Estimated by a model fitted to DFT

HfO2 (Pca21), Sc_Hf substitutional defect next to the Ag_Hf substitutional defect
functional: ML-HSE06
complex binding energy for total charge -1: 0.49 eV